- a-Zr-La-O (cation ratio Zr:La = 55:45): ML-r2SCAN+rVV10 (remark: a learned potential made the glass) mass density ρ$_m$ 5.84 g/cc
- a-Sb-Zr-Ge-Se (20 at.% Zr, 16 at.% Ge and 15 at.% Se, balance Sb): ML-r2SCAN+rVV10 (remark: a learned potential made the glass) mass density ρ$_m$ 5.97 g/cc
- a-Si-B-Zr-O (cation ratio Si:B:Zr = 57:29:14): ML-r2SCAN+rVV10 (remark: a learned potential made the glass) mass density ρ$_m$ 2.53 g/cc
- a-S-Te-Ge-Si (29 at.% Te, 24 at.% Ge and 3 at.% Si, balance S): ML-r2SCAN+rVV10 (remark: a learned potential made the glass) mass density ρ$_m$ 3.75 g/cc
- a-Si-Mg-Al-O (cation ratio Si:Mg:Al = 58:30:12): ML-r2SCAN+rVV10 (remark: a learned potential made the glass) mass density ρ$_m$ 2.62 g/cc
- amorphous Hf90Lu10 oxynitride with 16% N: ML-r2SCAN+rVV10 (remark: a learned potential made the glass) mass density ρ$_m$ 9.71 g/cc
- a-In-Si-O (cation ratio In:Si = 59:41): ML-r2SCAN+rVV10 (remark: a learned potential made the glass) mass density ρ$_m$ 5.00 g/cc
- a-Se-Sb-Te (41 at.% Sb and 8 at.% Te, balance Se): ML-r2SCAN+rVV10 (remark: a learned potential made the glass) mass density ρ$_m$ 5.32 g/cc
- a-Te-Ge-As (31 at.% Ge and 11 at.% As, balance Te): ML-r2SCAN+rVV10 (remark: a learned potential made the glass) mass density ρ$_m$ 5.34 g/cc
- amorphous Sn72In18Zr10 oxide: ML-r2SCAN+rVV10 (remark: a learned potential made the glass) mass density ρ$_m$ 6.51 g/cc
- CuLa metallic glass: ML-r2SCAN meta-GGA (remark: a learned potential made the glass) mass density ρ$_m$ 6.81 g/cc
- amorphous Si75Fe15Pb10 oxide: ML-r2SCAN+rVV10 (remark: a learned potential made the glass) mass density ρ$_m$ 3.09 g/cc
- Cr-W-B metallic glass (35 at.% W and 28 at.% B, balance Cr): ML-r2SCAN meta-GGA (remark: a learned potential made the glass) mass density ρ$_m$ 12.41 g/cc
- a-P-Al-O (cation ratio P:Al = 80:20): ML-r2SCAN+rVV10 (remark: a learned potential made the glass) mass density ρ$_m$ 2.47 g/cc
- a-In-Ti-Si-Mg-O (cation ratio In:Ti:Si:Mg = 49:21:18:12): ML-r2SCAN+rVV10 (remark: a learned potential made the glass) mass density ρ$_m$ 5.11 g/cc
- a-In-Te-Ag (32 at.% Te and 27 at.% Ag, balance In): ML-r2SCAN+rVV10 (remark: a learned potential made the glass) mass density ρ$_m$ 6.91 g/cc